According to ML-r²SCAN+rVV10, C6H10O3N2·H2O (P1) has an electron effective mass of 4.7 m_e.
According to ML-r²SCAN+rVV10, Cs2WS4 (Pnma) has an electron effective mass of 1.51 m_e.
At the ML-r²SCAN+rVV10 level, K<sub>2</sub>Sb<sub>2</sub>TeS<sub>3</sub> (P1) shows an electron effective mass of 0.51 m_e.
At the ML-r2SCAN level, FrRa(BH4)3 (P21212) shows an electron effective mass of 0.88 m_e.
According to ML-r2SCAN, the calcium zirconium uranium oxide Ca<sub>2</sub>ZrUO<sub>6</sub> (C2/m) has an electron effective mass of 1.99 m_e.
According to ML-r²SCAN+rVV10, K<sub>2</sub>TiTe<sub>2</sub>Se (P-1) has an electron effective mass of 3.6 m_e.
According to ML-r²SCAN+rVV10, AgHg2AlSe4 (I-4) has an electron effective mass of 0.071 m_e.
According to ML-r²SCAN+rVV10, CeTeI (P4/nmm) has an electron effective mass of 6.3 m_e.
According to ML-r²SCAN+U+rVV10, C<sub>12</sub>H<sub>24</sub>Ca<sub>2</sub>CoCl<sub>6</sub>O<sub>24</sub> (P-1) has an electron effective mass of 16.1 m_e.
At the ML-r²SCAN+rVV10 level, the silver cadmium gallium selenide AgCd<sub>2</sub>GaSe<sub>4</sub> (I-4) shows an electron effective mass of 0.098 m_e.
At the ML-r2SCAN level, ScGa<sub>5</sub>(BO<sub>3</sub>)<sub>6</sub> (Pnma) shows an electron effective mass of 2.8 m_e.
At the ML-r²SCAN+rVV10 level, Cd<sub>3</sub>Mg<sub>2</sub>TeS<sub>4</sub> (Imm2) shows an electron effective mass of 0.202 m_e.
According to ML-r2SCAN, the lanthanum beryllium chromium sulfide La<sub>3</sub>BeCrS<sub>7</sub> (C2) has an electron effective mass of 2.8 m_e.
At the ML-r²SCAN+rVV10 level, CaAu(BF<sub>4</sub>)F<sub>6</sub> (R-3) shows an electron effective mass of 16.4 m_e.
According to ML-r2SCAN, Cs3Sr3Ac2H15 (P-1) has an electron effective mass of 0.91 m_e.
At the ML-r2SCAN level, NaRhO2 (R-3m) shows an electron effective mass of 1.04 m_e.